These calculated values have been blurred a little, so none is exact

polar orthorhombic HfO₂ [Pca2₁, orthorhombic], pair made of zirconium replacing hafnium and an oxygen vacancy (Zr_Hf–V_O) by approximate hybrid DFT (HSE06) -> binding energy (positive if they attract) (Zr_Hf(0) + v_O(+1) → Zr_Hf–v_O(+1)) -0.04 eV